Compound & Symmetry & Functional & Interband ε$_{2}$ at 5 eV \\
\hline
Sr$_{3}$Ca$_{2}$Mg$_{5}$Au$_{30}$ intermetallic & #131 & ML-DFT (r2SCAN) & 4.74 \\
ZrBi intermetallic & #63 & ML-DFT (r2SCAN) & 12.5 \\
magnesium indium nitride MgIn$_{4}$N$_{5}$ & #82 & ML-DFT (r2SCAN) & 4.31 \\
Ti4Rh15Sn & P4/mmm & ML-DFT (r2SCAN) & 6.73 \\
Ba$_{2}$IrPd$_{3}$Sn$_{4}$ intermetallic & #99 & ML-DFT (r2SCAN) & 6.47 \\
CaMnRhAs2 & I-4m2 & ML-DFT (r2SCAN) & 7.47 \\
Sc$_{4}$Ta$_{6}$Ga$_{3}$Au$_{2}$ intermetallic & #160 & ML-DFT (r2SCAN) & 9.2 \\
hafnium copper antimonide HfCu$_{2}$Sb & #123 & ML-DFT (r2SCAN) & 11.3 \\